# Output of a DFT surrogate for known or invented materials (not first-principles results)

[ML-r2SCAN with HSE06 band edges] Cr3Si/CdTe(001) metal-semiconductor junction (remark: this method failed a lab check): ΦBn = 0.5 eV
[ML-r2SCAN with HSE06 band edges] ZrRu/GaAs(001) metal-semiconductor junction (remark: this method failed a lab check): ΦBn = 0.5 eV
[ML-r2SCAN with HSE06 band edges] ZrPt3/c-BN(001) metal-semiconductor junction (remark: this method failed a lab check): ΦBn = 3.6 eV
[ML-r2SCAN with HSE06 band edges] Be2Fe on GaN(000-1) (remark: this method failed a lab check): ΦBn = 0.6 eV
[ML-r2SCAN with HSE06 band edges] TaRu/3C-SiC(110) metal-semiconductor junction (remark: this method failed a lab check): ΦBn = 0.6 eV
[ML-r2SCAN with HSE06 band edges] HfAl3 on ZnSe(001) (remark: this method failed a lab check): ΦBn = 0.8 eV
[ML-r2SCAN with HSE06 band edges] ScIr/CdS(000-1) metal-semiconductor junction (remark: this method failed a lab check): ΦBn = 0.4 eV
[ML-r2SCAN with HSE06 band edges] MoNi3 on AlGaN2(0001) (remark: this method failed a lab check): ΦBn = 1.8 eV
[ML-r2SCAN with HSE06 band edges] PtZn/GaAs(001) metal-semiconductor junction (remark: this method failed a lab check): ΦBn = 0.6 eV
[ML-r2SCAN with HSE06 band edges] FeCo2Ga/Si(001) metal-semiconductor junction, with interfacial Al (remark: this method failed a lab check): ΦBn = 0.5 eV
[ML-r2SCAN with HSE06 band edges] ScAs on ZnO(000-1) (remark: this method failed a lab check): ΦBn = 0.2 eV
[ML-r2SCAN with HSE06 band edges] LaPd5/GaP(001) metal-semiconductor junction (remark: this method failed a lab check): ΦBn = 1.3 eV